Surrogate-model predictions

[ML-estimated r²SCAN] tetragonal zirconium dioxide [P42/nmc], oxygen-vacancy-assisted migration of oxygen-site sulfur, q = 0: migration barrier = 2.53 eV
[ML-predicted HSE] gallium(III) arsenide (GaAs), sodium incorporated on the gallium sublattice neighboring beryllium incorporated on the gallium sublattice (Na_Ga–Be_Ga) (remark: shallow levels aren't counted): transition level above valence band (-1/-2) = 0.4 eV
[ML-HSE] gallium(III) phosphide (GaP), oxygen interstitial neighboring titanium incorporated on the gallium sublattice (O_i–Ti_Ga): binding energy (positive if they attract) (between neutral defects) = 0.4 eV
[estimated HSE] θ-Al2O3 [C2/m], Lu on Al's site next to a vacancy of O: binding energy (positive if they attract) (between neutral defects) = 0.49 eV